Compound & Space group & Theory & Result \\
\hline
triclinic C$_{12}$H$_{9}$ClN$_{4}$OS & P$\bar{1}$, No. 2 & ML-r2SCAN+rVV10 & effective mass (holes) 8.4 m₀ \\
monoclinic Zn$_{2}$GaAsO$_{6}$ & C2/c, No. 15 & ML-r2SCAN+rVV10, without spin-orbit coupling, averaged at 300 K, over all directions & average hole effective mass 3.4 m₀ \\
RbK2(OH)3 & No. 11 & ML-r²SCAN & effective mass (holes) 10.6 m₀ \\
orthorhombic Y$_{2}$SiO$_{4}$Se & Pbcm, No. 57 & ML-r²SCAN & effective mass (holes) 1.03 m₀ \\